Compound	Space group	Theory	Theoretical maximum power conversion efficiency of a 0.5 μm thick solar cell from direct absorption [%]
BeB2H8	I4_1/acd, #142	ML-r2SCAN shifted to the HSE06 gap	0
Sn3HfO8	P1, #1	ML-r2SCAN shifted to the HSE06 gap	0